Estimated by a model fitted to DFT

magnesium oxide MgO, (F_O–P_O) defect complex / ML-estimated HSE06 (remark: shallow levels aren't counted) / (1+/2+) level's depth below the conduction band minimum: 4.66 eV
GaSb [F-43m], Ge migration by the interstitial mechanism, zinc-blende, charge +2 / estimated HSE06 / migration barrier: 1.22 eV
quartz (SiO2) [P3_221, trigonal], (B_Si–Hf_Si) defect complex / ML-estimated HSE06 / binding energy (energy cost of separating the pair) for B_Si (q = -1) + Hf_Si (q = 0) ⇌ (B_Si–Hf_Si) (q = -1): 0.31 eV
hexagonal boron nitride, Zn incorporated on the B sublattice next to interstitial F / ML-HSE06 / binding energy (energy cost of separating the pair) for E_F at midgap: -0.02 eV